A fitted model's guesses for possibly hypothetical materials (not first-principles results)

[ML-r2SCAN+D3] non-crystalline gallium-silicon-tellurium-selenium (9 at.% Ga, 14 at.% Si, 12 at.% Te and 65 at.% Se) (remark: a learned potential made the glass): estimated electronic band gap ignoring tail states = 1.45 eV
[ML-hybrid DFT (HSE06)] non-crystalline La-Al-Ta-O (cation ratio La:Al:Ta = 40:31:29) (remark: a learned potential made the glass): estimated electronic band gap taking tail states into account = 5.22 eV
[ML-hybrid DFT (HSE06)] non-crystalline Sr21.2Si13.7Y5.8Ti3.5O38.5N17.3 (remark: a learned potential made the glass): estimated electronic band gap taking tail states into account = 3.49 eV
[ML-r2SCAN+D3] amorphous Ge34Te56S10 (remark: a learned potential made the glass): estimated electronic band gap ignoring tail states = 0.99 eV
[ML-DFT (r2SCAN)] amorphous As62Y28La10 oxide (remark: a learned potential made the glass): estimated electronic band gap taking tail states into account = 3.70 eV
[ML-r2SCAN+D3] non-crystalline germanium-silicon-sulfur (23 at.% Ge, 6 at.% Si and 71 at.% S) (remark: a learned potential made the glass): estimated electronic band gap ignoring tail states = 2.47 eV
[ML-hybrid DFT (HSE06)] non-crystalline gallium-germanium-arsenic-sulfur (21 at.% Ga, 36 at.% Ge, 6 at.% As and 37 at.% S) (remark: a learned potential made the glass): estimated electronic band gap ignoring tail states = 1.94 eV
[ML-hybrid DFT (HSE06)] non-crystalline Mg-Al-Si-O (cation ratio Mg:Al:Si = 56:32:12) (remark: a learned potential made the glass): estimated electronic band gap taking tail states into account = 4.82 eV